Estimates, from a fitted model

For each compound: ML-estimated fundamental band gap [eV]; ML-estimated Debye temperature [K]
AlCs6P3: 1.09, 129
KDyCd0.99Zn0.01S3: 3.16, 228
Al5TlS8: 3.37, 274
Cu6Mn3ZrCs3S20: 1.18, 234
Tb3.68B0.32TiSe4O4: 0.44, 278
Al2Li2SiS6: 4.43, 375
ZnPt0.06Si0.94P2: 2.05, 450
Ta2K3SiTe11: 0.94, 134
Rb2TiAg0.2Cu1.8S4: 2.18, 254
Ag0.74Li1.26ZnGeSe4: 1.98, 230
Nb3CsSe2O12: 3.48, 321
K2CdAu4S3.6Te0.4: 2.26, 135
BiOBr0.4I0.6: 1.83, 156
I0.97S0.03: 1.25, 96.0
Zr0.5Ti0.5S3: 1.39, 318
Sn2Te3Se11: 1.07, 176